Formula; Space group; Theory; Reflectance (450 nm) [%]
Cu4Sn5Ga; C2/m; ML-r2SCAN; 74.1
orthorhombic CaCs₃Zn₃; #65; ML-r2SCAN; 39.8
tetragonal DyMn₂Ge₂; #139; ML-r2SCAN; 44.0
hexagonal Mo₄Au₃; #191; ML-r2SCAN; 60.2
tetragonal Ba₂LaPt₂; #129; ML-r2SCAN; 30.8
rhombohedral SrLa(BO₃)₂; #148; ML-r2SCAN; 5.0
rhombohedral HfCu₂Au₂; #166; ML-r2SCAN; 43.9
orthorhombic CaCu₂Al₅; #71; ML-r2SCAN; 68.1
HfTaB3; Cmcm; ML-r2SCAN+rVV10; 47.9
TmCuGa3; I4mm; ML-r2SCAN; 60.4
orthorhombic Ca₆Cu₃Ni₂Ir₄; #71; ML-r2SCAN; 49.7
tetragonal Sr₈Bi₅Se; #82; ML-r2SCAN+rVV10; 38.0
VIr5Ga4; P4/mmm; ML-r2SCAN; 48.6
monoclinic Ca₃TiNbIn₂Au₃; #15; ML-r2SCAN; 50.9
Hf4Ga2AsGe; Pm; ML-r2SCAN; 44.7
tetragonal VNi₆Ir; #123; ML-r2SCAN; 69.9
Bi3OSe3; P63/m; ML-r2SCAN; 48.9
tetragonal Ca₂ScIn₄As₃; #115; ML-r2SCAN; 46.9
Ni2CuZn5; I4/mmm; ML-r2SCAN; 51.5
tetragonal MoNi₂Sn; #123; ML-r2SCAN; 51.2
cubic VMgZr₄; #216; ML-r2SCAN; 57.5
orthorhombic Mg₈Ti₄₂Ga₄Rh₂N₃; #25; ML-r2SCAN; 52.1
Ni6Ti; R-3m; ML-r2SCAN; 61.0
tetragonal Ca₂Ni₆As₅; #139; ML-r2SCAN; 39.8
orthorhombic Mg₂Mn₂Co₄AsC; #64; ML-r2SCAN; 47.5
YScUTaAs2; I4/mmm; ML-r2SCAN+rVV10; 42.1
orthorhombic Y₂SiTe; #63; ML-r2SCAN; 34.4
orthorhombic Y₄PtTe₃; #65; ML-r2SCAN; 31.2
orthorhombic HfNb₄In; #65; ML-r2SCAN; 52.9
LaSc4Se8; R-3m; ML-r2SCAN; 30.7
BaMgAlGe2; I-4m2; ML-r2SCAN; 50.7
tetragonal Ti₄NiPd; #123; ML-r2SCAN; 55.1